# ML estimates for materials that may not exist

Compound, Functional, Remark, Separation work [J/m2]
tetragonal TiSb2(112)/rhombohedral BaTiO3(11-20), ML-r2SCAN+rVV10, this method failed a lab check, 1.2
cubic LiI(110)/hexagonal WSe2(0001), ML-r2SCAN+rVV10, this method failed a lab check, 0.2
rutile IrO2(100)/L12 CuAu3(111), ML-r2SCAN+rVV10, this method failed a lab check, 1.9
R-3m NaRhO2(0001) on P63/mcm Zr5Ge3(0001), ML-r2SCAN+rVV10, this method failed a lab check, 2.4
hexagonal Ti(0001)/orthorhombic PbCl2(001), ML-r2SCAN+rVV10, this method failed a lab check, 2.0
"delafossite PtCoO2(0001)/Ta3Au(110) [Pm-3n], coincidence cell 2", ML-r2SCAN+rVV10, this method failed a lab check, 7.0
cubic C(100)/tetragonal ZnGa2Se4(100), ML-r2SCAN+rVV10, this method failed a lab check, 1.5
InSe(0001) [P-6m2]/α-GaGeTe(0001), ML-r2SCAN+rVV10, this method failed a lab check, 0.2
cubic CaF2(110)/tetragonal CuGaS2(101), ML-r2SCAN+rVV10, this method failed a lab check, 0.5
cubic LaRh2(110)/orthorhombic BaNb2O6(010), ML-r2SCAN+rVV10, this method failed a lab check, 1.8
cubic MgSe(100)/cubic In2O3(100), ML-r2SCAN+rVV10, this method failed a lab check, 1.2
P21/c HfO2(111) on P3121 Te(10-10), ML-r2SCAN+rVV10, this method failed a lab check, 0.4
P-6m2 LiPd(0001) on Fm-3m Li3Sb(110), ML-r2SCAN+rVV10, this method failed a lab check, 1.9
Pnma Sb2S3(100) on Pmmm KAuO2(011), ML-r2SCAN+rVV10, this method failed a lab check, 0.4
rock-salt MgO(100)/wurtz-stannite AgCd2GaS4(100), ML-r2SCAN+rVV10, this method failed a lab check, 0.4
"Pm-3m Ca3BiN(110) on Fm-3m BaF2(110), fit 3", ML-r2SCAN+rVV10, this method failed a lab check, 0.8